A fitted model's guesses for materials that may not exist:

a-Al₀.₇₈Hf₀.₂₂O₀.₆₄N₀.₆₄
functional: ML-r2SCAN
remark: a learned potential made the glass
ε(0): 12.6

Mg₃AlGa₂Au₃C in P3m1
functional: ML-r2SCAN
free-carrier plasma frequency: 5.44 eV

SiGe (65.625% Ge)/Si₀.₂₅Ge₀.₆₈₇₅Sn₀.₀₆₂₅ interface on a (001) Si₀.₈₇₅Sn₀.₁₂₅ substrate
functional: ML-HSE06 + spin-orbit coupling
remark: this method failed a lab check
CBM of the second layer relative to the first layer: 0.04 eV

Tb(SeO₃)Br in Pnma
functional: ML-HSE06
remark: 4f levels left out
estimated Eg: 5.53 eV